Output of a DFT surrogate for possibly hypothetical materials (not simulated directly):

Rb2LiIn3H12 in R-3m / ML-r²SCAN + spin-orbit coupling / conduction band spin-splitting energy: 0.0 meV
PbHgCl2 in R-3m / ML-r²SCAN + spin-orbit coupling / conduction band spin-splitting energy: 0.0 meV